At the ML-HSE level, P on S's site in Cu2ZnGeS4 [I-42m] (remark: further charges may be stable) shows a transition level above valence band (0/-1) of 0.7 eV.
According to ML-r2SCAN+rVV10 with HSE06 band edges, the anti-ThCr2Si2-type Gd2BiO2 (001)/orthorhombic Si2CN4 (100) interface (remark: this method failed a lab check; 4f levels left out) has an electron barrier of 2.5 eV.
According to ML-r²SCAN, DyNb7O19 [P42/mnm] has a hole mass of 3 m_e.
According to ML-r²SCAN, Pd2NbCa3NaO8 [P-1] has a static permittivity of 17.
According to ML-r2SCAN+rVV10, Pd2Si (11−21) with a La (111) overlayer (remark: this method failed a lab check) has a work of separation of 3.0 J/m².
At the ML-r2SCAN+rVV10 level, C10H11Cl2N3Pd [P-1] (remark: without LO-TO splitting) shows a top optical phonon of 3355 cm-1.
At the ML-r2SCAN+rVV10 level, hexagonal CdS (10-10) deposited on cubic GaN (110) (remark: this method failed a lab check) shows a work of separation of 0.9 J/m².
According to ML-r²SCAN, SnZr2Ba4TeO12 [R3] has a hole mass of 1.1 m_e.